Within ML-r²SCAN+rVV10, the cesium silver zirconium telluride CsAg<sub>3</sub>ZrTe<sub>4</sub> (space group P-43m) is found to have a m<sub>h</sub> of 0.68 mₑ. TlCrP<sub>2</sub>Se<sub>3</sub>S<sub>4</sub> (space group C2) was studied in ML-r²SCAN+rVV10, where its m<sub>h</sub> equals 2.08 mₑ. Within ML-DFT-r2SCAN, niobium oxyphosphate (NbO(PO<sub>4</sub>)) (space group Cc) is found to have a m<sub>h</sub> of 3.3 mₑ. Within ML-DFT-r2SCAN, the barium samarium zinc oxide BaSm<sub>2</sub>ZnO<sub>5</sub> (space group I4/mcm) is found to have a m<sub>h</sub> of 1.45 mₑ.